At the ML-r2SCAN level, Bi2ZnO4 (P4/ncc) (temperature: 300 K) shows an isotopically pure lattice thermal conductivity of 2.6 W/(m K).
At the ML-r²SCAN+rVV10 level, ZnIn2GeP4 (C2/m) shows a mean lattice thermal conductivity with one isotope of each element at 300 K by the Boltzmann equation in r2SCAN of 25 W/(m K).
According to ML-r2SCAN, NaLaAlSbO6 (P21) (temperature: 300) has a mean lattice thermal conductivity with one isotope of each element at 300 K by the Boltzmann equation in r2SCAN of 4 W/(m K).
At the ML-r²SCAN+rVV10 level, Rb2PbSe3 (C2/m) shows a mean lattice thermal conductivity with one isotope of each element at 300 K by the Boltzmann equation in r2SCAN of 0.5 W/(m K).